Estimates, from a fitted model

compound | ML-estimated enthalpy of formation from the elements [eV/atom]
I4Zr: -1.01
F8K2MnTi: -3.32
V0.15Ti0.85H1.5: -0.48
SmO2: -3.27
Bi4Ir3O12 (#69): -1.09
H2Na: -0.20
Cl3Tl: -0.82
Ba3Ca2O18Sn2Te3: -2.29
Ba2GdO6V: -3.24
Co3Mo2Nb6: -0.11
Fe2GeH2O5 (#44): -1.52
Al3Gd: -0.45
Bi2S6W: -0.43
Al7Pd3: -0.62
Mn3Ir5: -0.24
As5Pd12: -0.41